Predictions of a model fitted to DFT (not calculations).

In$_{x}$Ga$_{1-x}$As (x = 0.875)–In$_{0.6875}$Ga$_{0.3125}$As$_{0.6875}$Sb$_{0.3125}$ heterointerface, pseudomorphic on GaP(001) by ML-HSE06 + spin-orbit coupling (remark: this method failed a lab check) -> electron barrier from the first layer into the second 0.08 eV
GaAs0.0625Sb0.9375/In0.6875Al0.3125P on GaAs(001) by ML-HSE06 + spin-orbit coupling (remark: this method failed a lab check) -> electron barrier from the first layer into the second 0.10 eV
Si$_{1-x}$Ge$_{x}$ (x = 0.84375)–Si$_{1-x}$Ge$_{x}$ (x = 0.0625) heterointerface, pseudomorphic on Si$_{0.5}$Ge$_{0.5}$(110) by ML-HSE06 + spin-orbit coupling (remark: this method failed a lab check) -> electron barrier from the first layer into the second -0.37 eV
In0.5Ga0.5As/Al0.4375Ga0.5625As0.5Sb0.5 on InP(001) by ML-HSE06 + spin-orbit coupling (remark: this method failed a lab check) -> electron barrier from the first layer into the second 0.88 eV